formula & functional & remark & Schottky barrier to the conduction band [eV] \\
\hline
dirhodium phosphide deposited on 4H-SiC (000-1) & ML-r2SCAN with HSE06 band edges & this method failed a lab check & 1.12 \\
rhenium diboride deposited on N-terminated diamond (100) & ML-r2SCAN with HSE06 band edges & this method failed a lab check & 3.07 \\
NbCr2 on GaSb(110) & ML-r2SCAN with HSE06 band edges & this method failed a lab check & 0.30 \\
Ta5B6 deposited on zinc oxide (000-1) & ML-r2SCAN with HSE06 band edges & this method failed a lab check & 0.07 \\
LaRh3 on Ge(110) & ML-r2SCAN with HSE06 band edges & this method failed a lab check & 0.64 \\
LaTe on Ga2AsP(110) & ML-r2SCAN with HSE06 band edges & this method failed a lab check & 1.04 \\
ScIr2 deposited on germanium (110) & ML-r2SCAN with HSE06 band edges & this method failed a lab check & 0.48 \\
AuSn deposited on AlGaN2 (0001) & ML-r2SCAN with HSE06 band edges & this method failed a lab check & 1.68 \\
scandium dihydride deposited on O-terminated diamond (111) & ML-r2SCAN with HSE06 band edges & this method failed a lab check & 3.89 \\
Nb6C5 deposited on silicon (100), with interfacial Li & ML-r2SCAN with HSE06 band edges & this method failed a lab check & 0.29 \\
Gd3Si5 deposited on indium arsenide (110) & ML-r2SCAN with HSE06 band edges & this method failed a lab check; 4f levels left out & -0.55 \\
NbPtSi on ZnS(110) & ML-r2SCAN with HSE06 band edges & this method failed a lab check & 1.51 \\
Ta2Ni deposited on gallium nitride (0001) & ML-r2SCAN with HSE06 band edges & this method failed a lab check & 0.51 \\
PtAl2 on ZnSe(110) & ML-r2SCAN with HSE06 band edges & this method failed a lab check & 0.85 \\
divanadium carbide deposited on c-BN (001) & ML-r2SCAN with HSE06 band edges & this method failed a lab check & 3.04 \\
Mn5Si3 on Si(111), with segregated In & ML-r2SCAN with HSE06 band edges & this method failed a lab check & 0.42 \\
Sc2Pt on Ge(110) & ML-r2SCAN with HSE06 band edges & this method failed a lab check & 0.45 \\
ditungsten boride deposited on germanium (100) & ML-r2SCAN with HSE06 band edges & this method failed a lab check & 0.56 \\
CuS on 3C-SiC(001) & ML-r2SCAN with HSE06 band edges & this method failed a lab check & 0.15 \\
vanadium diboride deposited on cadmium sulfide (000-1) & ML-r2SCAN with HSE06 band edges & this method failed a lab check & 0.25 \\
Er3Si5 on diamond(001) & ML-r2SCAN with HSE06 band edges & this method failed a lab check; 4f levels left out & 4.38 \\
Zr2Rh deposited on zinc oxide (10-10) & ML-r2SCAN with HSE06 band edges & this method failed a lab check & -0.25 \\
YAg deposited on α-Ga2O3 (0001) & ML-r2SCAN with HSE06 band edges & this method failed a lab check & -0.02 \\
dinickel boride deposited on cadmium selenide (10-10) & ML-r2SCAN with HSE06 band edges & this method failed a lab check & -0.04 \\